Estimated by a model fitted to DFT

Q: What does ML-estimated r²SCAN+rVV10 give for cubic Rb2TeCl6(100) deposited on tetragonal K2PdCl4(001)?
A: The work of separation is 0.5 J/m².

Task: estimate the ML-estimated r²SCAN+rVV10 result for rhombohedral KErTe2(10-14) deposited on cubic AlAs(110).
Answer: work of separation 0.5 J/m²

Q: What does ML-estimated r²SCAN+rVV10 give for C-terminated Ti3AlC(001) with a Pb(111) overlayer (remark: this method has passed no lab check, and failed one on pairs that react)?
A: The work of separation is 1.7 J/m².

Q: What does ML-estimated r²SCAN+rVV10 give for cubic ZrIr3(100) deposited on trigonal Li2CeP2(10-11) (remark: this method failed a lab check: work of separation)?
A: The work of separation is 3.6 J/m².

Task: estimate the ML-estimated r²SCAN+rVV10 result for tetragonal FeNi(100) deposited on rhombohedral RbDyO2(0001) (remark: this method failed a lab check: work of separation).
Answer: work of separation 0.4 J/m²

Q: What does ML-estimated r²SCAN+rVV10 give for hexagonal WC(11-20) deposited on rhombohedral LaSb5O12(10-14) (remark: this method failed a lab check: work of separation)?
A: The work of separation is 2.3 J/m².

Q: What does ML-estimated r²SCAN+rVV10 give for Cu3Au-type PaIr3(100) deposited on bcc Na(110)?
A: The work of separation is 1.9 J/m².

Q: What does ML-estimated r²SCAN+rVV10 give for tetragonal TmOI(001) deposited on trigonal MgBr2(0001)?
A: The work of separation is 0.2 J/m².

Q: What does ML-estimated r²SCAN+rVV10 give for C15 LuIr2(111) deposited on cubic SrMg(111)?
A: The work of separation is 2.9 J/m².

Q: What does ML-estimated r²SCAN+rVV10 give for tetragonal ThOTe(001) deposited on tetragonal MgF2(100)?
A: The work of separation is 0.2 J/m².

Q: What does ML-estimated r²SCAN+rVV10 give for tetragonal TiAl3(101) deposited on tetragonal Mo5Si3(101)?
A: The work of separation is 3.5 J/m².

Task: estimate the ML-estimated r²SCAN+rVV10 result for PbWO4(001) with a CuAu(101) overlayer (remark: this method failed a lab check: a work of adhesion's change between two substrates).
Answer: work of separation 0.6 J/m²

Task: estimate the ML-estimated r²SCAN+rVV10 result for hexagonal Mg(0001) deposited on cubic CsCl(110) (remark: this method failed a lab check: work of separation).
Answer: work of separation 0.2 J/m²

Task: estimate the ML-estimated r²SCAN+rVV10 result for hexagonal La(0001) deposited on L12 VRh3(100).
Answer: work of separation 3.8 J/m²

Q: What does ML-estimated r²SCAN+rVV10 give for I4/mmm Y2BiO2(103) on Pm-3m TbHg(110)?
A: The work of separation is 1.5 J/m².

Q: What does ML-estimated r²SCAN+rVV10 give for Fm-3m Cu(100) on P-3m1 SrMg2As2(0001) (remark: this method failed a lab check: work of separation)?
A: The work of separation is 1.5 J/m².